## Hf2LuSb3 (001) [Immm, No. 71]
an ML model of the study of adsorption in HSE06 (starting from r2SCAN's structures) results
adsorption energy of H by HSE06: 0.06 eV

## YCa4O10B3 [Cm, No. 8]
ML-DFT (r2SCAN) results
energy of formation: -3.24 eV/atom

## Y5Si3 contact to O-terminated diamond(111)
ML-DFT (r2SCAN) results
interface energy: -5.95 J/m²

## amorphous La68Sr32 oxide
ML-r2SCAN with HSE06's shift results
remark: a learned potential made the glass; this method failed a lab check
predicted Tauc gap: 4.53 eV

## AlLaCa2 (010) [Cmcm, No. 63]
ML-DFT (r2SCAN) results
work function: 2.71 eV

## β-(Al0.625Ga0.375)2O3/β-Al0.75In0.5Ga0.75O3 heterojunction, coherently strained to (010)-oriented β-Al0.75Ga1.25O3
an ML model of a dielectric-dependent hybrid+SOC results
remark: this method failed a lab check
electron barrier from the first layer into the second: -1.49 eV

## Au2LaSi2 [I4/mmm, No. 139]
ML-PBEsol+SOC results
phonon-limited resistivity at 300 K: 18.1 μΩ cm

## Y2CTe [R-3m, No. 166]
ML-DFT (r2SCAN) results
shear modulus: 62 GPa

## InPt6S2 [I-4m2, No. 119]
ML-r2SCAN+rVV10 results
predicted band gap: 0.00 eV

## BiLa4Se3 [R-3m, No. 166]
ML-DFT (r2SCAN) results
predicted band gap: 0.00 eV

## Ru on AlGaN2(10-10)
ML-r2SCAN with HSE06 band edges results
remark: this method failed a lab check
electron barrier: 2.18 eV

## TiS2–single-layer ZrSe2 interface
ML-r2SCAN+rVV10 results
unrelaxed work of separation: 0.24 J/m²